Estimates from a network trained on simulations for materials that may not exist (not simulated directly).

We ran ML-r2SCAN+rVV10 on bilayer PdS2 (remark: this method failed a lab check) and found that its work of separation is 0.400 J m⁻².
When bilayer CrSb2F12 is calculated with ML-r2SCAN+rVV10 (remark: this method failed a lab check), the work of separation is 0.285 J m⁻².
We ran ML-r2SCAN+rVV10 on bilayer MnBr2 (remark: this method failed a lab check) and found that its work of separation is 0.195 J m⁻².
When bilayer CdSc2 is calculated with ML-r2SCAN+rVV10 (remark: this method failed a lab check), the work of separation is 0.373 J m⁻².
We ran ML-r2SCAN+rVV10 on bilayer LiGaI4O12 (remark: this method failed a lab check) and found that its work of separation is 0.714 J m⁻².
When bilayer VAgP2S6 is calculated with ML-r2SCAN+rVV10 (remark: this method failed a lab check), the work of separation is 0.249 J m⁻².
When bilayer VRhTe4 is calculated with ML-r2SCAN+rVV10 (remark: this method failed a lab check), the work of separation is 0.417 J m⁻².
When bilayer Ta2MoTe6 is calculated with ML-r2SCAN+rVV10 (remark: this method failed a lab check), the work of separation is 0.363 J m⁻².
When bilayer AcLiP2Se6 is calculated with ML-r2SCAN+rVV10 (remark: this method failed a lab check), the work of separation is 0.244 J m⁻².
When bilayer CuS2Br is calculated with ML-r2SCAN+rVV10 (remark: this method failed a lab check), the work of separation is 0.271 J m⁻².
We ran ML-r2SCAN+rVV10 on bilayer Mn5S2I6 (remark: this method failed a lab check) and found that its work of separation is 0.240 J m⁻².
We ran ML-r2SCAN+rVV10 on bilayer GaO2 (remark: this method failed a lab check) and found that its work of separation is 0.461 J m⁻².
We ran ML-r2SCAN+rVV10 on bilayer Mn3Te4 (remark: this method failed a lab check) and found that its work of separation is 0.505 J m⁻².
When bilayer Ta2FeS6 is calculated with ML-r2SCAN+rVV10 (remark: this method failed a lab check), the work of separation is 0.330 J m⁻².
We ran ML-r2SCAN+rVV10 on bilayer CaS (remark: this method failed a lab check) and found that its work of separation is 0.325 J m⁻².
When bilayer FePS4 is calculated with ML-r2SCAN+rVV10 (remark: this method failed a lab check), the work of separation is 0.234 J m⁻².
We ran ML-r2SCAN+rVV10 on bilayer Zn(OH)2 (remark: this method failed a lab check) and found that its work of separation is 0.530 J m⁻².
When bilayer Ta2PtS6 is calculated with ML-r2SCAN+rVV10 (remark: this method failed a lab check), the work of separation is 0.342 J m⁻².
When bilayer HfTiTe4 is calculated with ML-r2SCAN+rVV10 (remark: this method failed a lab check), the work of separation is 0.338 J m⁻².
When bilayer GeP2Se6 is calculated with ML-r2SCAN+rVV10 (remark: this method failed a lab check), the work of separation is 0.270 J m⁻².
When bilayer SrBr2 is calculated with ML-r2SCAN+rVV10 (remark: this method failed a lab check), the work of separation is 0.219 J m⁻².
We ran ML-r2SCAN+rVV10 on bilayer CdTe2 (remark: this method failed a lab check) and found that its work of separation is 0.372 J m⁻².
When bilayer VOsS4 is calculated with ML-r2SCAN+rVV10 (remark: this method failed a lab check), the work of separation is 0.372 J m⁻².